| Compound | Space group | Theory | Remark | Result |
|---|---|---|---|---|
| (010) lithium zinc germanate surface | Pc, #7 | ML-r2SCAN+rVV10 | - | ionization potential 6.49 eV |
| P-421m BaSe3(100) on Fm-3m PbF2(111) | - | ML-r2SCAN+rVV10 | this method failed a lab check | work of separation 0.49 J/m² |
| Ba₂CaMoO₆ | P2₁/c, #14 | ML-r2SCANh | without LO-TO splitting | highest zone-center phonon 808 cm-1 |
| Ni₇₀B₂₄Si₆ metallic glass | - | ML-r2SCAN | a learned potential made the glass | formation energy -0.19 eV/atom |